Formula  Symmetry  Case  Method  Vacuum work function [eV]
rhombohedral Dy24 Ge7 N8 P1  R-3m  (11-1) surface  ML-PBEsol  3.19
cubic magnesium telluride MgTe₃  Pm-3m  (111) surface  ML-r2SCAN  4.81